ML estimates for real and hypothetical materials.

At the ML-r²SCAN with HSE06 band edges level, Sr on c-BN(110) (remark: this method failed a lab check) shows an n-type Schottky barrier of 1.67 eV.

According to ML-r²SCAN+rVV10, cubic GaN (110) deposited on Co2FeAl (100) (remark: this method failed a lab check) has a work of separation of 3.24 J/m^2.